Machine-learning estimates, not calculations

1. ZrPtGe (001) on Pd20Te7 (11-20): ML-predicted r2SCAN+rVV10 work of separation 2.92 J/m²
2. hexagonal NbN (10-10) on Mo2N (001): ML-predicted r2SCAN+rVV10 work of separation 4.53 J/m²
3. Ce (111)/TaN (10−11) (ε-TaN structure) interface: ML-predicted r2SCAN+rVV10 (remark: this method has passed no lab check, and failed one on pairs that react) work of separation 3.51 J/m²
4. Fm-3m Co2MnGe(110) on Fm-3m Al(111): ML-predicted r2SCAN+rVV10 work of separation 3.38 J/m²
5. tetragonal ZrO2 (001) on Sr3Ti2O7 (001): ML-predicted r2SCAN+rVV10 work of separation 0.93 J/m²
6. ScRh3 (100) on Tc (10-11): ML-predicted r2SCAN+rVV10 work of separation 5.45 J/m²
7. TiGa3 (001) on YGe3 (010): ML-predicted r2SCAN+rVV10 work of separation 2.6 J/m²
8. RbBr (110) on GaSb (110): ML-predicted r2SCAN+rVV10 work of separation 0.23 J/m²
9. Co2MnSi (111) on Ga (100): ML-predicted r2SCAN+rVV10 work of separation 3.41 J/m²
10. TiH2 (101) on Zr2Ni (101): ML-predicted r2SCAN+rVV10 work of separation 2.41 J/m²
11. Cu (110) on MgPd (100): ML-predicted r2SCAN+rVV10 work of separation 3.03 J/m²
12. In (110) on ZnF2 (110): ML-predicted r2SCAN+rVV10 (remark: this method failed a lab check: work of separation) work of separation 0.49 J/m²
13. In (101) on SrCl2 (110): ML-predicted r2SCAN+rVV10 (remark: this method failed a lab check: work of separation) work of separation 0.3 J/m²
14. Li (110) on Cu3Au (100): ML-predicted r2SCAN+rVV10 work of separation 2.32 J/m²
15. MnPt (101) on Ba3P2O8 (0001): ML-predicted r2SCAN+rVV10 (remark: this method failed a lab check: work of separation) work of separation 0.49 J/m²
16. CoSi (110) on CsGeI3 (11-20): ML-predicted r2SCAN+rVV10 (remark: this method failed a lab check: work of separation) work of separation 0.41 J/m²
17. V3B2 (201) on Hf3Al3C5 (0001): ML-predicted r2SCAN+rVV10 work of separation 3.33 J/m²
18. HoAs (100) on Sn (110): ML-predicted r2SCAN+rVV10 work of separation 0.87 J/m²
19. Aem2 Bi2TeO5(100) on I4mm BaSrTi2O6(110) [perovskite (100)]: ML-predicted r2SCAN+rVV10 work of separation 1.23 J/m²
20. ScSi (001) on Pt (110): ML-predicted r2SCAN+rVV10 work of separation 5.03 J/m²
21. FePt (101) on MoB2 (01-12): ML-predicted r2SCAN+rVV10 work of separation 3.1 J/m²
22. Ca (110) on ZnO (11-20): ML-predicted r2SCAN+rVV10 (remark: this method failed a lab check: work of separation) work of separation 1.97 J/m²
23. Rh2O3 (100) on CdO (100): ML-predicted r2SCAN+rVV10 work of separation 1.68 J/m²
24. HfC (100) on Pd3S (001): ML-predicted r2SCAN+rVV10 work of separation 2.47 J/m²
25. Ta2Se (001) on Si (100): ML-predicted r2SCAN+rVV10 (remark: this method failed a lab check: work of separation) work of separation 0.61 J/m²
26. P63/mmc V2GaC(10-10) on P4mm BaTiO3(100): ML-predicted r2SCAN+rVV10 (remark: this method failed a lab check: work of separation) work of separation 1.24 J/m²
27. Ce (001)/SnO2 (101) (rutile type) interface: ML-predicted r2SCAN+rVV10 (remark: this method failed a lab check: a work of adhesion's change between two substrates) work of separation 6.24 J/m²
28. Pm-3m TmMg(110) on Pnma Sb2S3(101): ML-predicted r2SCAN+rVV10 (remark: this method failed a lab check: work of separation) work of separation 2.66 J/m²
29. Fm-3m Cu(110) on F-43m YNiSb(100): ML-predicted r2SCAN+rVV10 (remark: this method failed a lab check: work of separation) work of separation 2.44 J/m²
30. Re (0001)/K-terminated KMgF3 (001) (cubic perovskite type) interface: ML-predicted r2SCAN+rVV10 (remark: this method failed a lab check: a work of adhesion's change between two substrates) work of separation 0.29 J/m²
31. CuZn(110) on NaCl(110) (rock salt structure): ML-predicted r2SCAN+rVV10 (remark: this method failed a lab check: a work of adhesion's change between two substrates) work of separation 0.44 J/m²
32. TiB2 (10-11) on NbPd3 (112): ML-predicted r2SCAN+rVV10 work of separation 3.63 J/m²